Calculated results with some random noise added

HfZrO4 (Pc), W at a site normally held by Hf next to the H interstitial, an ordered alloy; approximate HSE06; defect-pair binding energy for W_Hf(+1) + H_i(-1) → W_Hf–H_i(0) 1.36 eV
HfSiO4 (I41/amd), B_Si-Y_Hf complex; approximate HSE06; energy lowering upon pairing, B_Si(-1) + Y_Hf(-1) → B_Si–Y_Hf(-2) -0.1 eV
3C-SiC, B on C's site next to a vacancy of Si; approximate HSE06 (remark: B_C–v_Si(0) can rearrange into a lower defect; v_Si can rearrange into a lower defect); pair binding energy for a Fermi level at mid-gap 1.04 eV
zircon (ZrSiO4), nearest-neighbor pair of N at an O site and substitutional F on the O sublattice; approximate HSE06; complex binding energy for total charge +2 -0.12 eV
bixbyite Y2O3, nearest-neighbor pair of a vacant Y site and a V_O vacancy; approximate HSE06; binding energy, neutral complex from neutral partners 5.84 eV
InGaZnO4 (P2/m), one F atom in an interstitial position and the Li_Zn substitutional defect side by side, an ordered alloy; approximate HSE06 (remark: Li_Zn–F_i(0) can rearrange into a lower defect; Li_Zn–F_i can rearrange into a lower defect; F_i can rearrange into a lower defect); complex binding energy for total charge 0 0.9 eV
quartz-type GeO2, extra, interstitial H atom paired with a H atom at an interstitial site; approximate HSE06; pair binding energy (H_i(+1) + H_i(+1) → H_i–H_i(+2)) -0.6 eV
wurtzite GaN, In at a site normally held by Ga immediately neighbouring one F atom in an interstitial position; approximate HSE06 (remark: In_Ga–F_i(+1) is lower with its parts further apart; In_Ga–F_i can rearrange into a lower defect; the host may rearrange around In_Ga–F_i(+1); F_i can rearrange into a lower defect); binding energy (positive if they attract) (Fermi level at the valence band's top) 0 eV
bixbyite Sc2O3, zirconium atom occupying a scandium site paired with a vacancy on the oxygen site; approximate HSE06; binding energy (positive if they attract) (between neutral defects) 0.35 eV
zinc-blende CdTe (F-43m), H_i defect paired with As substituting for Te at nearest-neighbour distance; approximate HSE06; binding energy in the neutral charge state 2.66 eV
cubic InP (F-43m), Sn substituting for In paired with Sn in place of one In atom; approximate HSE06; binding energy in the neutral charge state -0.38 eV
polar orthorhombic HfO2, Zr_Hf-V_O complex; approximate HSE06; binding energy (positive if they attract) (Fermi level at mid-gap) 0.26 eV
hexagonal La2O3 (P-3m1), Zr_La-O_i complex; approximate HSE06 (remark: a level of Zr_La(0) may be missing); charge-neutral pair binding energy 2.4 eV
silicon, complex of Au on the Si sublattice and interstitial H at nearest-neighbour separation; approximate HSE06; fixed-charge binding energy for Au_Si(-1) + H_i(-1) → Au_Si–H_i(-2) 1.05 eV
2H-MoS2 (P63/mmc), vacancy of Mo next to a vacancy of Mo; approximate HSE06 (remark: v_Mo–v_Mo can rearrange into a lower defect); pair binding energy (v_Mo(0) + v_Mo(0) → v_Mo–v_Mo(0)) 2.17 eV
monoclinic ZrO2, substitutional Ca on the Zr site as a nearest neighbour of one Ta atom in place of a host Zr atom; approximate HSE06; binding energy (positive if they attract) (Ca_Zr(-2) + Ta_Zr(+1) → Ca_Zr–Ta_Zr(-1)) 0.82 eV